| Crystal | Symmetry | Case | Functional | Remark | Result |
|---|---|---|---|---|---|
| Al–Ga–Sr–O glass (24.5 at.% Al, 9.5 at.% Ga, 7.5 at.% Sr and 58.5 at.% O) | - | - | ML-r²SCAN | a learned potential made the glass | predicted gap with tail states 3.76 eV |
| Ti–Si–Ga–O glass (18.2 at.% Ti, 10 at.% Si, 6.2 at.% Ga and 65.6 at.% O) | - | - | ML-r2SCAN+rVV10 | a learned potential made the glass | gravimetric density 3.46 g cm⁻³ |
| P63/mmc Ta3AlC2(0001) on Pnma SrY2O4(001) | - | - | ML-r2SCAN+rVV10 with HSE06 band edges | this method failed a lab check | Schottky barrier to the conduction band 1.15 eV |
| CrCu₂O₅ | C2/c | - | ML-HSE | - | predicted energy band gap 2.42 eV |
| ordered In₁.₇₅Ga₀.₂₅O₃ | C2/c | silicon-for-gallium substitution (Si_Ga) | ML-r2SCAN with HSE06 band edges | further charges may be stable | (+1/0) charge transition level above the VBM 2.65 eV |
| Cs2Cd2PoO6 | C2/m | - | ML-r²SCAN | - | average electron effective mass 0.49 m0 |
| La–Si–Ta–Al–O glass (9.4 at.% La, 9.4 at.% Si, 8.7 at.% Ta, 7.3 at.% Al and 65.3 at.% O) | - | - | an ML model of a learned potential | - | specific mass 5.14 g cm⁻³ |
| Ba₃N₂ (barium nitride) | Ia-3 | - | ML-r2SCAN+rVV10 | - | predicted energy band gap 0.44 eV |
| CaMg₂N₄W | Pmn2₁ | - | ML-r²SCAN | - | static εr 9.6 |
| AlSb₀.₃₇₅As₀.₆₂₅/In₀.₆₂₅Al₀.₃₇₅As₀.₈₁₂₅P₀.₁₈₇₅ on GaAs(110) | - | - | ML-HSE06 + SOC | this method failed a lab check | conduction-band edge of the second layer above that of the first layer 0.04 eV |
| Ra2Sr2O(O2)3 | Pmma | - | ML-r2SCANh | - | predicted energy band gap 4.07 eV |
| PTc | Pm-3m | (221) surface | ML-r²SCAN | - | surface energy 1.65 J/m2 |